Estimates, from a fitted model

ML-estimated band gap [eV]
Mn0.9Cd0.1Te = 1.63
Yb2.8Al1.2S6 = 2.41
SbI1.2Cl1.8 (R-3, No. 148) = 2.93
In2MgS3.8O0.2 = 2.74
Ca1.94Sr0.06CdTeO6 = 3.92
Eu2.25Ca0.75In2As4 = 0.39
Al0.1Zn0.9As0.1Te0.9 = 1.94
ZrY2S5 = 1.70
Cd3PSe4Br = 2.34
Ti2La2Se2O5 = 1.28
BiNiSe3 = 0.33
NdBa2KS4 = 3.47
Ag2.98Cu0.02AsS3 = 2.02
Eu2NI0.9Br0.1 = 1.42
Bi0.46Sb1.54Se2.14S0.86 = 1.03
Co3GdP2Se11Tl2 = 1.43